Values estimated by a neural network for known or invented materials:

We ran ML-DFT (r2SCAN) on SnBiF₅ (#15) and found that its mh* is 2.03 m_0.
We ran ML-r²SCAN with HSE06 band edges on substitutional Mg on the In site in In₂BaO₄ (#11) (remark: further charges may be stable) and found that its charge-state transition level (0/-) referenced to the VBM is 0.98 eV.
We ran ML-DFT (r2SCAN) on glassy 77Ta₂O₅–23TiO₂ (mol%) (remark: a learned potential made the glass) and found that its static relative permittivity is 20.3.
When the (111̄) face of Au₂TlRbSe₂ (#1) is calculated with ML-r²SCAN+rVV10, the E_vac − E_VBM is 4.57 eV.
We ran ML-DFT (r2SCAN) on the (022̄1) face of BeCaO₂ (#152) and found that its surface energy γ is 1.42 J m⁻².
When a P-on-S antisite defect in Si₂P₂S (#36) is calculated with ML-DFT (r2SCAN) (remark: further charges may be stable), the charge-state transition level (0/-) referenced to the VBM is 0.97 eV.
When cubic InTe(100) on cubic AcH₂(111) is calculated with ML-r²SCAN+rVV10 (remark: this method failed a lab check), the work of separation per unit area is 1.34 J m⁻².
When GeSiTe₃ (#146) (temperature: 300 K) is calculated with ML-DFT (r2SCAN), the lattice contribution to thermal conductivity in the isotopically pure limit is 0.63 W/mK.